ML-DFT (r2SCAN) gives RbB(NH2)4 [C2/c] a formation energy from the elements of -0.48 eV atom⁻¹.